Estimates for ideal, clean interfaces

ML-r²SCAN+rVV10 predicts that tantalum digermanide (10-11) (P6222) deposited on magnesium metavanadate (001) (C2/m) (remark: this method failed a lab check: work of separation) has a work of separation of 1.2 J/m².
ML-r²SCAN+rVV10 predicts that the calcium (001)–Hf-terminated strontium hafnate (101) (orthorhombic perovskite type) interface (remark: this method failed a lab check: a work of adhesion's change between two substrates) has a work of separation of 1.15 J/m².
ML-r²SCAN+rVV10 gives NiSi3P4 (102) (I-42m) deposited on boron subphosphide (10-11) (R-3m) a work of separation of 3.37 J/m².
ML-r²SCAN+rVV10 predicts that Mo5Ge3 (110) (I4/mcm) deposited on HgIn (01-12) (R-3m) has a work of separation of 2.22 J/m².
ML-r²SCAN+rVV10 gives Cmcm ZrGe2(021) on P63/mmc Re(0001) a work of separation of 3.29 J/m².
ML-r²SCAN+rVV10 gives PtTe (0001) (R-3m) deposited on Sr2Nb5O9 (001) (P4/mmm) a work of separation of 1.1 J/m².
ML-r²SCAN+rVV10 predicts that titanium disilicide (021) (Cmcm) deposited on copper indium telluride (110) (I-42d) (remark: this method failed a lab check: work of separation) has a work of separation of 0.9 J/m².
ML-r²SCAN+rVV10 predicts that molybdenum (110) (Im-3m) deposited on cadmium diphosphide (100) (Pna21) (remark: this method failed a lab check: work of separation) has a work of separation of 2.16 J/m².
ML-r²SCAN+rVV10 predicts that strontium (0001) (P63/mmc) deposited on barium zinc fluoride (110) (Cmc21) (remark: this method failed a lab check: work of separation) has a work of separation of 1.95 J/m².
ML-r²SCAN+rVV10 predicts that titanium hydride (101) (I4/mmm) deposited on Sr3SnO (100) (Pm-3m) has a work of separation of 1.13 J/m².
ML-r²SCAN+rVV10 predicts that diyttrium carbide (0001) (R-3m) deposited on Pt5Se4 (001) (P21/c) has a work of separation of 2.92 J/m².
ML-r²SCAN+rVV10 predicts that TiN(001) on TiAl-ended Ti3AlN(001) (antiperovskite structure) (remark: this method has passed no lab check, and failed one on pairs that react) has a work of separation of 2.12 J/m².
ML-r²SCAN+rVV10 gives Pm-3m HoRh(111) on Pnma CaZrO3(010) (remark: this method failed a lab check: work of separation) a work of separation of 1.96 J/m².
ML-r²SCAN+rVV10 predicts that Sr2Ru3O10 (100) (C2/m) deposited on cobalt distannide (101) (I4/mcm) has a work of separation of 1.22 J/m².
ML-r²SCAN+rVV10 gives Ce(001) on BaWO4(101) (scheelite structure) (remark: this method failed a lab check: a work of adhesion's change between two substrates) a work of separation of 0.81 J/m².
ML-r²SCAN+rVV10 predicts that the CuPd (110)–molybdenum trioxide (100) (molybdite type) interface (remark: this method failed a lab check: a work of adhesion's change between two substrates) has a work of separation of 0.9 J/m².
ML-r²SCAN+rVV10 gives Ru2B3 (10-10) (P63/mmc) deposited on germanium telluride (11-20) (R3m) (remark: this method failed a lab check: work of separation) a work of separation of 1.71 J/m².
ML-r²SCAN+rVV10 predicts that Nb2B3 (010) (Cmcm) deposited on platinum (111) (Fm-3m) has a work of separation of 5.37 J/m².
ML-r²SCAN+rVV10 gives Pt2Si3 (0001) (P63/mmc) deposited on samarium (0001) (P63/mmc) a work of separation of 3.5 J/m².
ML-r²SCAN+rVV10 gives FeNi3 (100) (Pm-3m) deposited on Hf3Si2 (110) (P4/mbm) a work of separation of 4.4 J/m².
ML-r²SCAN+rVV10 predicts that P63/mmc Ti2InN(0001) on P63mc ZnO(10-10) (remark: this method failed a lab check: work of separation) has a work of separation of 3.31 J/m².
ML-r²SCAN+rVV10 predicts that scandium monoselenide (100) (Fm-3m) deposited on AlGaAs2 (001) (P-4m2) [zincblende (100)] (remark: this method failed a lab check: work of separation) has a work of separation of 1.17 J/m².
ML-r²SCAN+rVV10 predicts that TiGa3 (001) (I4/mmm) deposited on zirconia (111) (Fm-3m) (remark: this method failed a lab check: work of separation) has a work of separation of 1.02 J/m².
ML-r²SCAN+rVV10 gives nickel monosilicide (001) (Pnma) deposited on rubidium calcium fluoride (100) (Pm-3m) (remark: this method failed a lab check: work of separation) a work of separation of 0.76 J/m².